Values estimated by a neural network for possibly hypothetical materials (not calculations)

1. Li(100) on a TbAs(100) substrate: ML-r2SCAN+rVV10 (remark: this method failed a lab check) work of separation 1.10 J/m²
2. CoGa3(001) on a CaF2(110) substrate, lattice match 2: ML-r2SCAN+rVV10 (remark: this method failed a lab check) work of separation 0.64 J/m²
3. SrZn2P2(10-11) on a BAs(100) substrate: ML-r2SCAN+rVV10 (remark: this method failed a lab check) work of separation 1.03 J/m²
4. cubic TaN(100) on a ScS(100) substrate: ML-r2SCAN+rVV10 (remark: this method failed a lab check) work of separation 1.38 J/m²
5. Hf(10-10) on a Th2N2Te(101) substrate: ML-r2SCAN+rVV10 (remark: this method failed a lab check) work of separation 2.02 J/m²
6. P63mc AlN(11-20) on Pnma Ba3GeO(010): ML-r2SCAN+rVV10 (remark: this method failed a lab check) work of separation 1.23 J/m²
7. NdHg(110) on a PbSe(100) substrate: ML-r2SCAN+rVV10 (remark: this method failed a lab check) work of separation 1.31 J/m²
8. MoSe2(0001) on a LiRhO2(10-14) substrate: ML-r2SCAN+rVV10 (remark: this method failed a lab check) work of separation 0.62 J/m²
9. Fm-3m LiF(100) on P42/mnm SnO2(110), fit 3: ML-r2SCAN+rVV10 (remark: this method failed a lab check) work of separation 0.69 J/m²
10. P-3m1 Nd2O2S(0001) on Pbcn W2C(010): ML-r2SCAN+rVV10 (remark: this method failed a lab check) work of separation 2.50 J/m²
11. Ta(110) on a LiGa(110) substrate: ML-r2SCAN+rVV10 (remark: this method failed a lab check) work of separation 3.01 J/m²
12. SrMg2Bi2(10-11) on a B6O(10-11) substrate: ML-r2SCAN+rVV10 (remark: this method failed a lab check) work of separation 1.74 J/m²